# A fitted model's guesses for known or invented materials (not first-principles results)

crystal  functional  remark  result
a-Si0.84Al0.16Ox  ML-r2SCAN  a learned potential made the glass  predicted gap with tail states 5.05 eV
a-Si0.64Sc0.36O1.82  ML-r2SCAN  a learned potential made the glass  predicted gap with tail states 4.31 eV
amorphous Ga12Ge12S76  ML-HSE06  a learned potential made the glass  predicted gap without tail states 2.64 eV
amorphous Ge20Te46Se34  ML-r²SCAN+D3  a learned potential made the glass  predicted gap without tail states 1.19 eV
a-Te0.61Si0.21As0.18  ML-HSE06  a learned potential made the glass  predicted gap without tail states 1.59 eV
amorphous Sb14Si5Te81  ML-HSE06  a learned potential made the glass  predicted gap without tail states 1.16 eV
amorphous silicon lanthanum oxynitride (Si0.85La0.15O1.216N0.473)  ML-r2SCAN  a learned potential made the glass  predicted gap with tail states 3.42 eV
a-Ga0.38S0.26Se0.23Ge0.13  ML-r²SCAN+D3  a learned potential made the glass  predicted gap without tail states 1.94 eV
a-Te0.49As0.4Ga0.06Mg0.05  ML-HSE06  a learned potential made the glass  predicted gap without tail states 1.45 eV
amorphous As43Sb12Se45  ML-r²SCAN+D3  a learned potential made the glass  predicted gap without tail states 1.51 eV
amorphous Si56Ta44 oxynitride with 19% N  ML-HSE06  a learned potential made the glass  predicted gap with tail states 3.62 eV
a-Sb0.46Se0.33S0.21  ML-HSE06  a learned potential made the glass  predicted gap without tail states 1.81 eV